Surrogate-model predictions

ML-estimated r2SCAN+rVV10 predicts that Im-3m Mo(111) on P63/mcm Hf5Si3(10-11) has a work per unit area to separate the interface into two free surfaces of 4.06 J m⁻².
ML-estimated r2SCAN+rVV10 gives P63/mmc Mg(10-10) on Fd-3m LaRu2(100) a work per unit area to separate the interface into two free surfaces of 2.45 J m⁻².
ML-estimated r2SCAN+rVV10 predicts that hexagonal C(0001) on top of orthorhombic Si2CN4(100) (remark: this method failed a lab check: work of separation) has a work per unit area to separate the interface into two free surfaces of 0.32 J m⁻².
ML-estimated r2SCAN+rVV10 gives hexagonal Nb3Se4(10-10) on top of cubic LaBi(100) a work per unit area to separate the interface into two free surfaces of 1.12 J m⁻².